ML-r2SCAN+rVV10 with HSE06 band edges predicts that Fm-3m NaCl(110) on I41/amd TiO2(112) has a hole barrier from NaCl into TiO2 of 0.04 eV.
ML-r2SCAN+rVV10 with HSE06 band edges predicts that orthorhombic Ta3N5(001) on cubic Cs2PbCl6(111) has a hole barrier from Ta3N5 into Cs2PbCl6 of 1.91 eV.
ML-r2SCAN+rVV10 with HSE06 band edges gives fluorite CaF2(110) on rhombohedral InSe(0001) a hole barrier from CaF2 into InSe of -3.19 eV.
ML-r2SCAN+rVV10 with HSE06 band edges predicts that cubic BaZrO3(110) on monoclinic LaTaO4(100) has a hole barrier from BaZrO3 into LaTaO4 of 0.18 eV.
ML-r2SCAN+rVV10 with HSE06 band edges predicts that monoclinic MgWO4(010) on cubic LaP(100) has a hole barrier from MgWO4 into LaP of -4.04 eV.
ML-r2SCAN+rVV10 with HSE06 band edges predicts that cubic CdTe(110) on cubic CaSe(100) has a hole barrier from CdTe into CaSe of 0.40 eV.
ML-r2SCAN+rVV10 with HSE06 band edges gives tetragonal SnO2(100) on monoclinic Nb2O5(100) a hole barrier from SnO2 into Nb2O5 of -0.31 eV.
ML-r2SCAN+rVV10 with HSE06 band edges predicts that tetragonal Ba2HfS4(001) on perovskite GdGaO3(100) (remark: 4f levels left out) has a hole barrier from Ba2HfS4 into GdGaO3 of 2.02 eV.
ML-r2SCAN+rVV10 with HSE06 band edges gives P-43m Cu3TaS4(110) on Fm-3m SrO(100) a hole barrier from Cu3TaS4 into SrO of 0.66 eV.
ML-r2SCAN+rVV10 with HSE06 band edges gives SiO2(100) (P4_12_12) on orthorhombic Ca2Si(100) a hole barrier from SiO2 into Ca2Si of -5.11 eV.
ML-r2SCAN+rVV10 with HSE06 band edges gives tetragonal BaTiO3(110) on tetragonal CdZnTe2(100) [zincblende (110)] a hole barrier from BaTiO3 into CdZnTe2 of -2.62 eV.
ML-r2SCAN+rVV10 with HSE06 band edges gives Pnna SnWO4(010) on F-43m InP(110) a hole barrier from SnWO4 into InP of -0.40 eV.
ML-r2SCAN+rVV10 with HSE06 band edges gives P-4m2 InGaSb2(001) [zincblende (100)] on P213 RuSi(100) a hole barrier from InGaSb2 into RuSi of 0.13 eV.
ML-r2SCAN+rVV10 with HSE06 band edges gives SiO2(100) (I-42d) on tetragonal ZnP2(001) a hole barrier from SiO2 into ZnP2 of -3.39 eV.
ML-r2SCAN+rVV10 with HSE06 band edges gives trigonal CaO2H2(0001) on monoclinic As2Te3(001) a hole barrier from CaO2H2 into As2Te3 of -1.65 eV.
ML-r2SCAN+rVV10 with HSE06 band edges predicts that cubic SrTiO3(100) on orthorhombic Ca3AsN(110) has a hole barrier from SrTiO3 into Ca3AsN of -3.09 eV.
ML-r2SCAN+rVV10 with HSE06 band edges gives cubic Si(111) on cubic KHgF3(100) a hole barrier from Si into KHgF3 of 1.46 eV.
ML-r2SCAN+rVV10 with HSE06 band edges gives Pbcn CaNb2O6(010) on P-1 CaGe2O5(10-1) a hole barrier from CaNb2O6 into CaGe2O5 of -0.64 eV.
ML-r2SCAN+rVV10 with HSE06 band edges predicts that I41/amd LuVO4(100) on P21/c TaON(100), fit 2 has a hole barrier from LuVO4 into TaON of -1.48 eV.
ML-r2SCAN+rVV10 with HSE06 band edges gives cubic CdF2(110) on hexagonal WS2(0001) a hole barrier from CdF2 into WS2 of -3.21 eV.
ML-r2SCAN+rVV10 with HSE06 band edges predicts that cubic Dy2O3(110) on rhombohedral InSe(0001) (remark: 4f levels left out) has a hole barrier from Dy2O3 into InSe of -0.44 eV.
ML-r2SCAN+rVV10 with HSE06 band edges gives Fm-3m BaF2(111) on F-43m GaAs(111)B a hole barrier from BaF2 into GaAs of -5.14 eV.
ML-r2SCAN+rVV10 with HSE06 band edges predicts that Fm-3m RbF(100) on R-3m KPrS2(0001) (remark: 4f levels left out) has a hole barrier from RbF into KPrS2 of -3.54 eV.
ML-r2SCAN+rVV10 with HSE06 band edges gives rhombohedral KPrTe2(10-14) on monoclinic MgWO4(010) (remark: 4f levels left out) a hole barrier from KPrTe2 into MgWO4 of 3.54 eV.
ML-r2SCAN+rVV10 with HSE06 band edges gives orthorhombic Si2N2O(110) on zircon-type ZrSiO4(110) a hole barrier from Si2N2O into ZrSiO4 of 2.37 eV.
ML-r2SCAN+rVV10 with HSE06 band edges gives rhombohedral NaInSe2(10-11) on tetragonal SnO2(101) a hole barrier from NaInSe2 into SnO2 of 2.01 eV.
ML-r2SCAN+rVV10 with HSE06 band edges gives I-4 ZnAl2Te4(100) on I4/mmm Ba3In2O6(001) a hole barrier from ZnAl2Te4 into Ba3In2O6 of -0.85 eV.
ML-r2SCAN+rVV10 with HSE06 band edges predicts that tetragonal LiOH(001) on trigonal SiO2(10-10) has a hole barrier from LiOH into SiO2 of 0.39 eV.
ML-r2SCAN+rVV10 with HSE06 band edges gives cubic SiGe(110) on rhombohedral Ba2BiSbO6(11-20) a hole barrier from SiGe into Ba2BiSbO6 of 1.61 eV.
ML-r2SCAN+rVV10 with HSE06 band edges predicts that tetragonal InGaAs2(100) [zincblende (110)] on tetragonal Bi2O2Se(103) has a hole barrier from InGaAs2 into Bi2O2Se of 0.97 eV.
ML-r2SCAN+rVV10 with HSE06 band edges predicts that Imma Zn2SnO4(001) [spinel (100)] on I4/mmm PbF4(001) has a hole barrier from Zn2SnO4 into PbF4 of 2.56 eV.
ML-r2SCAN+rVV10 with HSE06 band edges gives R-3m RbTbS2(10-14) on P41212 SiO2(001), fit 2 (remark: 4f levels left out) a hole barrier from RbTbS2 into SiO2 of 3.09 eV.